ML-r2SCAN+rVV10 shifted to the HSE06 gap gives F30Rh2V3Y in P1 an onset of direct absorption at 10 per μm of 2.83 eV.
ML-r2SCAN+rVV10 shifted to the HSE06 gap gives Ca6N2S3 in I4/mmm an onset of direct absorption at 10 per μm of 3.62 eV.
ML-r2SCAN shifted to the HSE06 gap gives Ba2OS in Cm an onset of direct absorption at 10 per μm of 4.04 eV.
ML-r2SCAN+rVV10 shifted to the HSE06 gap predicts that Cl24Hf9I4Si2 in Cccm has an onset of direct absorption at 10 per μm of 2.04 eV.
ML-r2SCAN shifted to the HSE06 gap predicts that F8SrTl2 in I422 has an onset of direct absorption at 10 per μm of 5.20 eV.
ML-r2SCAN+rVV10 shifted to the HSE06 gap predicts that Ca4BiSbS in I4mm has an onset of direct absorption at 10 per μm of 2.08 eV.
ML-r2SCAN+rVV10 shifted to the HSE06 gap gives F2H10N2Se16 in P21/c an onset of direct absorption at 10 per μm of 2.47 eV.
ML-r2SCAN shifted to the HSE06 gap predicts that Cd3F10Tl4 in I4/mmm has an onset of direct absorption at 10 per μm of 5.29 eV.